Within ML-r2SCAN+rVV10, Ga2Bi2Pb5SeS9 (Cm) is found to have an electron band mass of 0.33 m₀.
B (No. 55) was studied in ML-r2SCAN, where its electron band mass equals 0.61 m₀.
Within ML-r2SCAN+rVV10, Sr6TmMgAgSb6 (No. 8) is found to have an electron band mass of 0.51 m₀.
Cs3Na3CdCl8 (R-3m) was studied in ML-r2SCAN+rVV10, where its electron band mass equals 0.57 m₀.
Sn2(BF4)F3 (No. 198) was studied in ML-r2SCAN, where its electron band mass equals 2.33 m₀.
MgCdZnO3 (No. 6) was studied in ML-r2SCAN, where its electron band mass equals 0.248 m₀.
Ac2O2(SO4) (No. 121) was studied in ML-r2SCAN, where its electron band mass equals 0.49 m₀.
Within ML-r2SCAN+rVV10, C12H10N2S2Sn (No. 2) is found to have an electron band mass of 4.5 m₀.
KHSO4 (No. 7) was studied in ML-r2SCAN, where its electron band mass equals 0.56 m₀.
Within ML-r2SCAN, HgMn(SeCN)4 (No. 82) is found to have an electron band mass of 1.87 m₀.
Within ML-r2SCAN+U, MgCo2Ni3P2O11 (No. 7) is found to have an electron band mass of 20.3 m₀.
Cs3Sr2NpSe6 (No. 12) was studied in ML-r2SCAN+rVV10, where its electron band mass equals 4.3 m₀.
Within ML-r2SCAN, AgCuZrS3 (No. 62) is found to have an electron band mass of 1.11 m₀.
Within ML-r2SCAN+rVV10, Na3RbTe2 (Pna21) is found to have an electron band mass of 0.241 m₀.
Na2(SH)(TeH) (No. 5) was studied in ML-r2SCAN, where its electron band mass equals 0.37 m₀.
LiGeO2F (No. 24) was studied in ML-r2SCAN+rVV10, where its electron band mass equals 0.52 m₀.
RuSi (No. 198) was studied in ML-r2SCAN, where its electron band mass equals 2.10 m₀.
Na2RaSnS4 (No. 121) was studied in ML-r2SCAN+rVV10, where its electron band mass equals 0.41 m₀.
InMo5O13 (No. 4) was studied in ML-r2SCAN+U, where its electron band mass equals 3.9 m₀.
Within ML-r2SCAN+U+rVV10, NiAl2Br8 (No. 2) is found to have an electron band mass of 24.8 m₀.
Within ML-r2SCAN+rVV10, RaTiS4 (No. 15) is found to have an electron band mass of 1.83 m₀.
Within ML-r2SCAN+U, Sr5Mn4Fe6Mo5O30 (No. 1) is found to have an electron band mass of 5.9 m₀.
C20H16N2O8 (No. 166) was studied in ML-HSE06 with spin-orbit coupling where it matters, over all directions, where its electron band mass equals 5.0 m₀.
AlSiSe3 (No. 162) was studied in ML-r2SCAN, where its electron band mass equals 0.248 m₀.